Task: estimate the ML-HSE06 hybrid DFT result for GdSe2S (space group No. 63).
Answer: predicted band gap 0.0 eV

Task: estimate the ML-HSE06 hybrid DFT result for RbSbCl4 (space group No. 13).
Answer: predicted band gap 4.1 eV

Q: What does ML-HSE06 hybrid DFT give for Zn2MnWO6 (space group No. 14)?
A: The predicted band gap is 2.7 eV.

Task: estimate the ML-HSE06 hybrid DFT result for Ra4TaFeGe2O12 (space group P3).
Answer: predicted band gap 3.8 eV

Q: What does ML-HSE06 hybrid DFT give for Sr3Cr4Sn3Rh2N11 (space group No. 6)?
A: The predicted band gap is 0.0 eV.

Task: estimate the ML-HSE06 hybrid DFT result for Tl7Hg2W3ClO21 (space group No. 2).
Answer: predicted band gap 1.6 eV

Q: What does ML-DD-r²SCANH with spin-orbit coupling give for Cu2CdSiSe3S (space group No. 8)?
A: The predicted band gap is 1.7 eV.

Q: What does ML-HSE06 hybrid DFT give for NiAl2S4 (space group No. 166)?
A: The predicted band gap is 2.4 eV.

Task: estimate the ML-GW (G₀W₀@r²SCAN) result for Na5UO5 (space group No. 2).
Answer: predicted band gap 3.0 eV

Q: What does ML-HSE06 hybrid DFT give for LiHg2AlSe4 (space group I-42m)?
A: The predicted band gap is 1.6 eV.

Task: estimate the ML-HSE06 hybrid DFT result for Mg6TiO8 (space group Cmcm).
Answer: predicted band gap 5.2 eV

Task: estimate the ML-HSE06 hybrid DFT result for Na2PdO2 (space group Immm).
Answer: predicted band gap 3.1 eV

Task: estimate the ML-HSE06 hybrid DFT result for MgGa2O4 (space group No. 51).
Answer: predicted band gap 4.5 eV

Task: estimate the ML-DD-r²SCANH with spin-orbit coupling result for AgCdSBr (space group No. 51).
Answer: predicted band gap 2.9 eV

Q: What does ML-HSE06 hybrid DFT give for RbNaAg2Br4 (space group No. 23)?
A: The predicted band gap is 2.5 eV.

Task: estimate the ML-HSE06 hybrid DFT result for K6Mn9Cd3Bi2Se20 (space group No. 12).
Answer: predicted band gap 0.0 eV